# Predictions of a model fitted to DFT for possibly hypothetical materials (not calculations)

SrAg$_{3}$SnPt$_{15}$ (space group P-3m1) by ML-DFT-r2SCAN => estimated E$_{g}$ 0.00 eV
melt-quenched amorphous Al–K–Si–O (24.8 at.% Al, 12.2 at.% K, 6.5 at.% Si and 56.4 at.% O) by ML-DFT-r2SCAN (remark: a learned potential made the glass) => static dielectric constant 6.88
lanthanum selenite (space group Cm) by ML-DFT-r2SCAN => estimated E$_{g}$ 4.17 eV
Lu$_{2}$CrTe (space group R-3m) by ML-DFT-r2SCAN => enthalpy of formation -0.53 eV/atom